Surrogate-model predictions

NaCl(110) grown on KLaO$_2$(10$\bar{1}$4) was studied in surrogate r2SCAN+rVV10, where its W$_{sep}$ equals 0.4 J m⁻². cubic GaN(110) grown on InGaSb$_2$(100) [zincblende (110)] was studied in surrogate r2SCAN+rVV10, where its W$_{sep}$ equals 1.1 J m⁻². Sr$_2$Nb$_5$O$_9$(001) grown on ZnAl$_2$O$_4$(100) was studied in surrogate r2SCAN+rVV10 (remark: this method failed a lab check: work of separation), where its W$_{sep}$ equals 2.5 J m⁻². Within surrogate r2SCAN+rVV10, I4/mmm In(101) on I4/mmm MoSi2(001) is found to have a W$_{sep}$ of 1.5 J m⁻². Within surrogate r2SCAN+rVV10, Im-3m Ta(110) on I4/mmm HfH2(112) is found to have a W$_{sep}$ of 3.1 J m⁻². Within surrogate r2SCAN+rVV10, TaGe$_2$(10$\bar{1}$0) grown on NiAl(110) is found to have a W$_{sep}$ of 3 J m⁻². P21/c Co2Al9(001) on Fm-3m LiH(100) was studied in surrogate r2SCAN+rVV10 (remark: this method failed a lab check: work of separation), where its W$_{sep}$ equals 1.2 J m⁻². Within surrogate r2SCAN+rVV10, CuAu(101) grown on TaN(10$\bar{1}$0) [P$\bar{6}$2m] is found to have a W$_{sep}$ of 2.9 J m⁻². Within surrogate r2SCAN+rVV10, MgS(100) grown on AgIn$_5$Se$_8$(001) is found to have a W$_{sep}$ of 0.3 J m⁻². Within surrogate r2SCAN+rVV10, HgPo(100) grown on YB$_2$(10$\bar{1}$1) is found to have a W$_{sep}$ of 2 J m⁻². Sc(0001) on Mo-ended MoB2(0001) (rhombohedral MoB2 structure) was studied in surrogate r2SCAN+rVV10 (remark: this method has passed no lab check, and failed one on pairs that react), where its W$_{sep}$ equals 3.7 J m⁻². Within surrogate r2SCAN+rVV10, Ru(0001) grown on LaH$_2$(111) is found to have a W$_{sep}$ of 2.9 J m⁻².